Estimates, from a fitted model

Each compound, then its ML-estimated thermal conductivity k [W/(m K)]
YAuSb0.41As0.59, 1.6
LaCoSb, 1.8
NbPdSn (F-43m), 5.5
Zn0.92Mg0.08Se, 5.9
Ca2NdSbO6, 2.6
TlAs, 3.9
MnTe3As, 1.6
Cu0.45Ag0.5Cr0.05In0.95Te2, 1.5
Al0.75Tl0.25N (P63mc), 16
Mg3ScRhO6 (R-3c), 4.3
Zn8GeO6 (Pna21), 3.0
SrAsPbSe3F, 0.56
Er2Tc2O7 (Fd-3m), 3.3
NdNa6N3O9, 1.3
Ba(HSe)2, 2.0
Ca0.67Sr0.33F2, 4.0
AlHCl2, 5.5
Na2PbCl6, 0.8
Ba3Sb4O13, 3.7
ZnP, 3.1
RbLu(WO4)2, 2.7
AgSc2.7Bi0.3Te5 (C2/m), 0.9
LiY0.4Sc0.6F4, 4.3
YFeGe, 4.2